ML-r²SCAN gives the titanium–zinc anti-site defect pair in ordered Mg0.5Zn2.5Ti2 [#123] (charge: 0) an energy to exchange two nearby atoms of 0.87 eV.
ML-r2SCAN+U predicts that the germanium–calcium anti-site defect pair in Ca2GeVO6 [#14] (charge: 0) has an energy to exchange two nearby atoms of 3.34 eV.
ML-r2SCAN+rVV10 gives the aluminum–indium anti-site defect pair in ordered In0.75Al0.25As [#215] (charge: 0) an energy to exchange two nearby atoms of -0.07 eV.
ML-r²SCAN gives Mn and Fe on each other's sites in Mn2AlInFe2Ag2 [Pmm2] (charge: 0) an energy to exchange two nearby atoms of -0.10 eV.
ML-r2SCAN+rVV10 gives the potassium–carbon anti-site defect pair in K4(CO3)2·3H2O [#15] (charge: 0) an energy to exchange two nearby atoms of 3.87 eV.
ML-r2SCAN+rVV10 predicts that the antimony–vanadium anti-site defect pair in Ti8VSb2 [#71] (charge: 0) has an energy to exchange two nearby atoms of 0.85 eV.
ML-r²SCAN predicts that the copper–gallium anti-site defect pair in YCu8Ga4 [#139] (charge: 0) has an energy to exchange two nearby atoms of 0.23 eV.
ML-r2SCAN+rVV10 predicts that the beryllium–zinc anti-site defect pair in Be3ZnTe4 [#44] (charge: 0) has an energy to exchange two nearby atoms of -0.02 eV.